Estimates for ideal, clean interfaces

Within ML-r2SCAN+rVV10, a film of P213 RhSi(110) on P-62m Pt2Ge(10-10) is found to have a work of separation of 3.11 J/m².
a film of I4/mcm W5Si3(100) on Pm-3m ScPt(110) was studied in ML-r2SCAN+rVV10, where its work of separation equals 2.39 J/m².
Within ML-r2SCAN+rVV10, Pm-3m SrTl(110) on Fm-3m BaO(100) (remark: this method failed a lab check: work of separation) is found to have a work of separation of 0.67 J/m².
Within ML-r2SCAN+rVV10, a film of P63/mmc Ta4AlC3(0001) on Im-3m Li(111) is found to have a work of separation of 2.14 J/m².